Surrogate-model predictions

Within estimated HSE06, the first-neighbour pair formed by Sc at a site normally held by Si and the In-on-Zr substitution in zircon, ZrSiO4 is found to have a binding energy with pair and constituents neutral of 0.65 eV. Ge in place of one In atom beside Ba on the In site in bixbyite In2O3 was studied in ML-predicted HSE06, where its binding energy (positive if they attract) (between neutral defects) equals 2.59 eV. Within surrogate HSE06, the nearest-neighbour configuration of a single Pd atom replacing C and the Si monovacancy in 4H-SiC is found to have a binding energy associated with Pd_C(+3) + v_Si(0) → Pd_C–v_Si(+3) of 5.36 eV. The V_N defect next to a single Nb atom replacing Si in β-Si3N4 was studied in ML-predicted HSE06, where its binding energy associated with Nb_Si(+1) + v_N(+1) → Nb_Si–v_N(+2) equals 0.49 eV. A complex of O at an interstitial site and an interstitial Li atom at nearest-neighbour separation in polar orthorhombic HfO2 in Pca21 was studied in ML-predicted HSE06, where its E_B (neutral) equals 3.17 eV. The nearest-neighbour configuration of a single S atom replacing N and Lu at a site normally held by Ga in wurtzite GaN was studied in ML-predicted HSE06, where its binding energy (positive if they attract) (Lu_Ga(0) + S_N(+1) → Lu_Ga–S_N(+1)) equals -0.16 eV. Ba substituting for C as a nearest neighbour of H at an interstitial site in diamond was studied in ML-HSE06, where its binding energy (attraction positive) for Ba_C(0) + H_i(0) → Ba_C–H_i(0) equals 3.66 eV. Within estimated HSE06, the F_N substitutional defect as a nearest neighbour of the Cl-on-N substitution in hexagonal BN is found to have a charge-conserving binding energy for Cl_N(+2) + F_N(+2) → Cl_N–F_N(+4) of -2.61 eV. Within estimated HSE06, a nearest-neighbor pair of a Li atom at an interstitial site and N replacing a Si atom in c-Si is found to have a binding energy (positive if they attract) (Fermi level at the conduction band's bottom) of 1.23 eV. Within ML-predicted HSE06, a single Mg atom replacing Ge paired with substitutional N on the O site at nearest-neighbour distance in rutile GeO2 is found to have a pair binding energy at total charge +4 of 3.59 eV. The nearest-neighbour pair of the Nb_Zn substitutional defect and Mg on the Zn sublattice in wurtzite ZnO was studied in ML-estimated HSE06, where its energy lowering upon pairing, Mg_Zn(0) + Nb_Zn(+1) → Mg_Zn–Nb_Zn(+1) equals 0.01 eV. Zr at a site normally held by W immediately neighbouring substitutional Ta on the W site in bulk 2H-WSe2 was studied in ML-HSE06, where its binding energy with pair and constituents neutral equals 0.15 eV. Niobium on the indium site paired with phosphorus replacing an indium atom in crystalline InGaZnO4, with Ga and Zn ordered in rows was studied in ML-estimated HSE06, where its pair binding energy at total charge +4 equals -0.57 eV. Lu replacing a Hf atom paired with a vacancy on the Hf site in HfZrO4 in Pc (an ordered alloy) was studied in ML-HSE06, where its stabilization energy of the pair in Lu_Hf(+1) + v_Hf(0) → Lu_Hf–v_Hf(+1) equals 1.08 eV. Within ML-HSE06, a complex of Ta replacing a Ce atom and a N atom at an interstitial site in fluorite CeO2 is found to have a neutral complex dissociation energy of 1.92 eV. Within estimated HSE06, the nearest-neighbour pair of substitutional Be on the Mg site and interstitial K in rock-salt MgO is found to have a reaction energy gain for Be_Mg(-1) + K_i(+1) + e⁻ → Be_Mg–K_i(-1) of 1.21 eV. The K_Al-V_La pair in rhombohedral LaAlO3 in R-3c was studied in surrogate HSE06, where its charge-conserving binding energy for K_Al(-2) + v_La(-3) → K_Al–v_La(-5) equals -0.35 eV. Within surrogate HSE06, the Bi_Ge-V_Ge pair in germanium is found to have an energy gain upon Bi_Ge(+1) + v_Ge(-2) → Bi_Ge–v_Ge(-1) of 1.48 eV. As occupying one O site with Si occupying one La site as its nearest neighbour in A-type La2O3 was studied in ML-estimated HSE06, where its binding energy for As_O(+3) + Si_La(+1) → As_O–Si_La(+4) equals 1.45 eV. Within estimated HSE06, As at a site normally held by Si directly beside the C interstitial in α-quartz SiO2 in P3221 is found to have a binding energy of the complex formed via As_Si(-1) + C_i(-2) → As_Si–C_i(-3) of -0.42 eV. Within ML-estimated HSE06, Ti on the Ga sublattice adjacent to Nb at a site normally held by Ga in β-Ga2O3 in C2/m is found to have a charge-conserving binding energy for Nb_Ga(+1) + Ti_Ga(0) → Nb_Ga–Ti_Ga(+1) of 0.15 eV. Within ML-estimated HSE06, a complex of Fe substituting for Al and Ti replacing an Al atom in wurtzite AlN is found to have a binding energy for all-neutral constituents of 1.01 eV. Within ML-predicted HSE06, C on O's site next to P on Al's site in corundum (Al2O3) is found to have a binding energy at E_F = the conduction band's bottom of -0.85 eV. Within surrogate HSE06, substitutional Al on the Ga site as a nearest neighbour of one Al atom in place of a host Ga atom in zinc-blende GaAs in F-43m is found to have a binding energy (attraction positive) for Al_Ga(0) + Al_Ga(0) → Al_Ga–Al_Ga(0) of -0.04 eV.